Crystal; Space group; Theory; Elastic constant C33 [GPa]
BaSrCdSe3; Pnma; ML-r²SCAN+rVV10; 67
Cu7Ni10F; P4/mmm; ML-r2SCAN meta-GGA; 228
Ti3TaIr2; P4/mmm; ML-r2SCAN meta-GGA; 283
In5PbSb3Te; P1; ML-r²SCAN+rVV10; 66